# Approximate values from a learned model for known or invented materials

When AlAg on amorphous HfO2 with 4.5 O/nm² between them is calculated with ML-r²SCAN (remark: a learned potential made the glass; this method failed a lab check), the effective work function is 3.74 eV.

When a neutral Si vacancy in Hf3Cu4Si2 (P-62m) (Si-rich) is calculated with ML-r²SCAN, the formation energy is 3.36 eV.

When O hopping between interstitial positions in BiMoO3 (Pnma) (ion charge: -2, path: the easiest) is calculated with ML-HSE06 on a learned potential's paths, the migration barrier is 0.67 eV.

We ran an ML model of a dielectric-dependent hybrid + spin-orbit coupling on lead zirconate/K0.5Ag0.5SbO3 on a (001) KTaO3 substrate (remark: this method failed a lab check) and found that its electron barrier from the first layer into the second is -2.51 eV.

When Sr2InReNi2O9 (R-3m) is calculated with ML-r2SCAN+U, the hole mass is 2.74 m_e.

When Fe2Pd7 (Fmmm) is calculated with ML-HSE, the estimated band gap is 0.00 eV.

We ran ML-r²SCAN on ScNiRhGe3 (I4/mmm) and found that its estimated band gap is 0.00 eV.

We ran ML-r2SCAN+rVV10 on NaLiCaI4 (P-1) and found that its electron effective mass is 0.82 electron masses.